Estimates, from a fitted model

Columns: ML-estimated band gap [eV]; ML-estimated formation enthalpy [eV/atom]; ML-estimated highest zone-centre phonon frequency [cm⁻¹]; ML-estimated Debye temperature [K]; ML-estimated room-temperature thermal conductivity [W/(m K)]
Bi0.46Sb1.54Se2.8S0.2 1.0 -0.26 247 170 0.60
Co0.96Fe0.04CaO3 (cobalt iron calcium oxide) [P63cm, hexagonal] 0.9 -2.02 690 480 3.01
Ce4Se3Cl0.2O3.8 1.7 -3.13 432 280 2.34
Cd0.5In2.25Ag0.25Te3.92Se0.08 0.76 -0.40 194 160 0.83
Tl3Sb0.02As0.98S3 1.8 -0.35 360 120 0.406
CsTi0.12W1.88O6 (cesium titanium tungsten oxide) 3.1 -2.32 1020 290 1.79
Mo0.96W0.04Se2 1.5 -0.79 356 250 28.0
Ba1.764H2.529I0.95N0.05 [P-3m1, trigonal] 2.9 -1.06 989 200 1.49
Cd2Si2As3P 1.8 -0.21 452 290 3.60
Mg1.98In0.02Ge (magnesium indium germanide) 0.71 -0.36 258 470 5.3
C2PdI8 1.8 0.21 855 100 0.97
Rb3Cd2Cl7 4.9 -1.84 256 190 0.93
Cu4P2Br3 2.0 -0.38 366 200 0.88
Rb2Sm2Sb2Se9 [C2/m, monoclinic] 1.4 -1.13 238 170 0.71
Ba0.02Pb0.98Se (barium lead selenide) 0.25 -0.53 41.7 170 1.59
Mg3Sb1.48Bi0.52 0.36 -0.45 250 210 1.29